ML estimates for known or invented materials (not first-principles results):

Q: What does ML-r2SCANh give for CsErZnO₃ (Cmcm)?
A: The high-frequency dielectric constant is 3.35.

Q: What does ML-DFT-r2SCAN give for ZnZrO₄ (Cmmm)?
A: The modulus of rigidity (G) is 58 GPa.

Q: What does ML-r2SCAN+U give for CaMnSiO₄ (Cmcm)?
A: The hole effective mass is 4.6 m0.

Task: estimate the ML-DFT-r2SCAN result for Cr₂FeGa₉ (P4/mmm).
Answer: Drude plasma frequency 3.12 eV

Q: What does ML-DFT-r2SCAN give for a (303̄2)-oriented surface of La₂₄InPd₇Rh (P6̄2m)?
A: The workfunction is 2.85 eV.

Q: What does ML-DFT-r2SCAN give for C16H15N3OS (P-1) (at 300 K)?
A: The isotope-pure lattice thermal conductivity (LTC) is 1.53 W/m-K.

Task: estimate the ML model of a learned potential result for glassy Sr₀.₃Y₀.₃Si₀.₂₉La₀.₁₁O₁.₅.
Answer: density 4.41 g/cm3

Q: What does ML-DFT-r2SCAN give for an amorphous SiO₂/HfO₂ gate stack with 75% Nd–25% Ga oxide dipole layer (remark: a learned potential made the glass; this method failed a lab check; the HfO2 is largely crystalline)?
A: The threshold voltage shift ΔV_th is -0.461 V.

Task: estimate the ML-r2SCAN+rVV10 result for the (1-31) surface of AgAlBr3Cl (P1) (from the bulk band edges).
Answer: E_vac − E_VBM 7.30 eV

Q: What does ML-DFT-r2SCAN give for Sr₁₄Ca₃As₆P₆ (Ibam)?
A: The average linear thermal expansivity at T = 300 K is 14.2 ×10⁻⁶ K⁻¹.

Q: What does ML-DFT-r2SCAN give for one tantalum and one scandium atom with their lattice sites swapped in scandium tantalate (P2/c) (charge: 0)?
A: The total energy change on exchanging the positions of two nearby atoms is 1.16 eV.

Task: estimate the ML-r2SCAN+rVV10 result for amorphous Si64Al31Ca5 oxynitride with 37% N (remark: a learned potential made the glass).
Answer: formation energy E_f -2.29 eV/atom